ML-HSE06 predicts that Al₂AgSiGeS₇ (P3₁, no. 144) has an estimated bandgap of 1.32 eV.
ML-r2SCAN and HSE06 gives Bi₂Ag₂NiCuO₆ (Cmme, no. 67) an electronic part of the relative permittivity (ε_el) of 6.03.
ML-r2SCAN predicts that NdGaO₃ (neodymium gallate) (P6₃cm, no. 185) has an electronic contribution to the dielectric constant from r2SCAN of 4.01.
ML-HSE06 on a learned potential's paths predicts that oxygen vacancy hopping in ZrSnO₄ (P1̄, no. 2) (ion charge: -2, path: the easiest) has a diffusion barrier of 0.92 eV.